Machine-learning estimates, not calculations

surrogate hybrid DFT (HSE06) gives the Be_{Hf}–Lu_{Hf} center in monoclinic HfO2 (remark: shallow levels aren't counted) a transition level above valence band (-1/-3) of 1.87 eV.